At the ML-PBEsol level, a (11-20)-oriented surface of PbFe3Ge2 (space group P6/mmm, no. 191) shows an E_surf of 1.47 J m-2.

At the ML-r2SCAN level, the (01-12) surface of ZnB4N4 (space group P-3m1) shows a WF of 3.96 eV.

According to ML-r2SCAN+U, MnB2TeO8 (space group Pc) (at 300 K) has a kL (no isotope scattering) of 14.7 W/mK.

According to ML-r2SCAN+rVV10, amorphous In38Zn36Ge26 oxide (remark: a learned potential made the glass) has an elastic modulus (E) of 93 GPa.

According to ML-r2SCANh, CdMg2TeSe2 (space group Cmc2_1, no. 36) has a formation energy per atom of -1.16 eV atom⁻¹.

At the ML-r2SCAN level, Ag2Ba4As2SeS (space group P-3m1, no. 164) shows a static εr of 18.9.

According to ML-r2SCAN+rVV10, MoSi2N4 monolayer on an IrO2(110) electrode has a work of adhesion W_adh for rigid separation of 0.51 J m-2.

According to ML-r2SCAN+rVV10, anti-Ruddlesden-Popper Ca4P2O(110) on cubic YPo(100) (remark: this method failed a lab check) has an interfacial work of separation of 0.70 J m-2.

At the ML-r2SCAN level, Pt3Cu on amorphous Al2O3 with 4.5 O/nm² between them (remark: a learned potential made the glass; this method failed a lab check) shows an eWF of 6.18 eV.

According to ML-r2SCAN+rVV10, InSb2Se4Br (space group C222, no. 21) (300 K) has a kL (no isotope scattering) of 0.85 W/mK.

At the ML-r2SCAN+rVV10 level, monolayer GaSe on ZrC(100) shows a work of adhesion W_adh for rigid separation of 0.48 J m-2.

At the ML-DD-RSH-CAM level, phosphorus at the silicon position in SiSe2 (space group Fdd2, no. 43) (remark: further charges may be stable) shows a charge-state transition level (+/0) referenced to the VBM of 2.11 eV.

At the ML-r2SCAN+rVV10 level, amorphous Si49Ti25Ta18Zn8 oxide (remark: a learned potential made the glass) shows an elastic modulus (E) of 73 GPa.

At the ML-r2SCAN level, the amorphous SiO2/HfO2 interface modified by an oxide layer of 50 at.% Nb and 50 at.% Tl on a cation basis (remark: a learned potential made the glass; this method failed a lab check; the HfO2 is largely crystalline) shows a gate threshold voltage shift of -0.640 V.

At the ML-r2SCAN level, non-crystalline Si27.2Sc9.5O52.5N10.8 (remark: a learned potential made the glass) shows an estimated E_gap (incl. tail states) of 3.45 eV.

At the ML-r2SCAN+rVV10 level, Be2Zr6Cs8TeSe29 (space group P-3m1, no. 164) shows a hole effective mass of 1.82 m0.

According to ML-r2SCAN+rVV10 with HSE06 band edges, zircon-type TbPO4(100)/antifluorite Li2O(111) (remark: 4f levels left out) has a VBM of the film relative to the substrate of -2.16 eV.

According to ML-r2SCAN, WInSi (space group Pnma, no. 62) has a G-modulus of 72 GPa.

According to ML-r2SCAN, a (02-21)-oriented surface of Ir2MgSc4 (space group R-3m, no. 166) has an E_surf of 1.29 J m-2.

At the ML-r2SCAN+rVV10 level, a (001)-oriented surface of BiIn2Sc5 (space group I4/mcm, no. 140) shows a WF of 3.86 eV.

According to ML-r2SCAN+rVV10, Bi4In2TeSe4 (space group P2_1/m, no. 11) has an estimated E_gap of 0.00 eV.

At the ML-r2SCAN+rVV10 level, amorphous Mo57Ta32Sr11 oxynitride with 20% N (remark: a learned potential made the glass) shows an elastic modulus (E) of 85 GPa.

At the ML-r2SCAN level, Al2FeNi3Ge2 (space group Pm-3m) shows a plasma energy ħω_p of 4.25 eV.

At the ML-r2SCAN level, a (110)-oriented surface of Al3Pt3Si4 (space group Im-3m, no. 229) shows an E_surf of 1.11 J m-2.